Estimated by a model fitted to DFT

{"compound": "Pd(111) deposited on TiAl-terminated Ti3AlC(001) (antiperovskite type)", "method": "surrogate r2SCAN+rVV10", "remark": "this method has passed no lab check, and failed one on pairs that react", "interface separation energy [J/m^2]": 4.46}
{"compound": "P6/mmm TaB2(10-11) on P4/mmm NbRu(101)", "method": "surrogate r2SCAN+rVV10", "work of separation per unit area [J/m^2]": 4.05}
{"compound": "NdPt2(110) deposited on ZrRh3(100)", "method": "surrogate r2SCAN+rVV10", "work of separation per unit area [J/m^2]": 3.81}
{"compound": "P63/mmc Co(10-11) on F-43m AgI(110)", "method": "surrogate r2SCAN+rVV10", "remark": "this method failed a lab check: work of separation", "work of separation per unit area [J/m^2]": 1.19}
{"compound": "Hf3AlN(001) deposited on Pt(111)", "method": "surrogate r2SCAN+rVV10", "work of separation per unit area [J/m^2]": 5.27}
{"compound": "LaScO3(001) deposited on GdScO3(001)", "method": "surrogate r2SCAN+rVV10", "work of separation per unit area [J/m^2]": 3.25}
{"compound": "LiCl(100) deposited on BiOI(001)", "method": "surrogate r2SCAN+rVV10", "work of separation per unit area [J/m^2]": 0.18}
{"compound": "TiB(001) deposited on FeSi(100)", "method": "surrogate r2SCAN+rVV10", "remark": "this method failed a lab check: work of separation", "work of separation per unit area [J/m^2]": 4.4}
{"compound": "Ba2BiSbO6(10-11) deposited on MgMoN2(10-10)", "method": "surrogate r2SCAN+rVV10", "work of separation per unit area [J/m^2]": 1.72}
{"compound": "cubic CdS(110) deposited on Au2O3(110)", "method": "surrogate r2SCAN+rVV10", "work of separation per unit area [J/m^2]": 2.21}
{"compound": "CuAl2(211) deposited on AlInP2(112) [zincblende (110)]", "method": "surrogate r2SCAN+rVV10", "remark": "this method failed a lab check: work of separation", "work of separation per unit area [J/m^2]": 1.31}
{"compound": "Pd3Sn(111) deposited on Pt(111)", "method": "surrogate r2SCAN+rVV10", "work of separation per unit area [J/m^2]": 3.63}
{"compound": "ScSi(111) deposited on Hf2Ge(101)", "method": "surrogate r2SCAN+rVV10", "work of separation per unit area [J/m^2]": 3.23}
{"compound": "LaPb3(100) deposited on Mo3B2(100)", "method": "surrogate r2SCAN+rVV10", "work of separation per unit area [J/m^2]": 2.49}
{"compound": "FeP2(010) deposited on KAgO(101)", "method": "surrogate r2SCAN+rVV10", "work of separation per unit area [J/m^2]": 1.2}
{"compound": "Ti5Se4(110) deposited on AuSn(10-10)", "method": "surrogate r2SCAN+rVV10", "work of separation per unit area [J/m^2]": 0.92}
{"compound": "TaSi2(0001) deposited on YPd3(100)", "method": "surrogate r2SCAN+rVV10", "work of separation per unit area [J/m^2]": 4.12}
{"compound": "Na(110) deposited on V3Ge(110)", "method": "surrogate r2SCAN+rVV10", "work of separation per unit area [J/m^2]": 1.45}
{"compound": "PtSb(10-10) deposited on ZrGeTe4(010)", "method": "surrogate r2SCAN+rVV10", "remark": "this method failed a lab check: work of separation", "work of separation per unit area [J/m^2]": 0.51}
{"compound": "Pm-3m MgPd(111) on F-43m AlAs(111)B", "method": "surrogate r2SCAN+rVV10", "remark": "this method failed a lab check: work of separation", "work of separation per unit area [J/m^2]": 2.26}
{"compound": "Cr(111) deposited on Sr3SnO(100)", "method": "surrogate r2SCAN+rVV10", "work of separation per unit area [J/m^2]": 1.8}
{"compound": "Co2MnSi(111) deposited on Ti2O(0001)", "method": "surrogate r2SCAN+rVV10", "work of separation per unit area [J/m^2]": 4.88}
{"compound": "Ir(100) deposited on P(010)", "method": "surrogate r2SCAN+rVV10", "remark": "this method failed a lab check: work of separation", "work of separation per unit area [J/m^2]": 3.6}
{"compound": "RbI(110) deposited on YFeO3(100)", "method": "surrogate r2SCAN+rVV10", "work of separation per unit area [J/m^2]": 0.79}